Crystal; Symmetry; System; Functional; Remark; Result
vanadium(III) sulfate (V2(SO4)3); P21/c; -; ML-r2SCAN+U and HSE06; -; εs 7.3
amorphous W38As18Te44; -; -; ML-r2SCAN with HSE06's shift; "a learned potential made the glass; this method failed a lab check"; predicted Tauc optical gap 1.46 eV
LiSb(PO4)2; C2/m; -; ML-HSE; -; predicted bandgap energy 4.51 eV
bilayer NaOH; -; -; ML-r2SCAN+rVV10; this method failed a lab check; work of adhesion (Wad) 0.379 J/m²
Mg5Pd3; P-62m; -; ML-r²SCAN; -; predicted bandgap energy 0.00 eV
potassium selenide (K2Se); Fm-3m; Sr on the K site; ML-r2SCAN+rVV10 with HSE06 band edges; further charges may be stable; (1+/0) thermodynamic transition level above the valence band edge 2.94 eV
WNb3; Pm-3m; (111) surface; ML-r²SCAN; -; surface energy σ 2.63 J/m²
Ca6SnO8; Fm-3m; neutral Ca vacancy, Ca-rich; ML-r²SCAN; -; formation energy 9.59 eV
Cu4CdFeGe2S8; Amm2; -; ML-r²SCAN; without LO-TO splitting; highest optical phonon frequency at Γ 381 1/cm
Th5Cu6; Cmmm; (021) surface; ML-r²SCAN; -; work function 3.21 eV
amorphous As15Ge12Se73; -; -; ML-r²SCAN; a learned potential made the glass; static dielectric constant 8.8
amorphous Hf30Ta29Sr28Zr13 oxide; -; -; ML-r2SCAN with HSE06's shift; "a learned potential made the glass; this method failed a lab check"; predicted Tauc optical gap 5.15 eV
a-Sb23Ga7Si7Se63; -; -; an ML model of a learned potential; -; mass density 4.67 g/cc
C2H7NaO4S2; Pna21; -; ML-r²SCAN; -; isotope-pure κph at T = 300 K, averaged over directions (BTE, r2SCAN) 1.03 W m-1 K-1
NaSc3Br8; C2; -; ML-HSE; -; predicted bandgap energy 0.89 eV
ScNbPd6; P4/mmm; -; ML-r²SCAN; -; ΔHf -0.65 eV per atom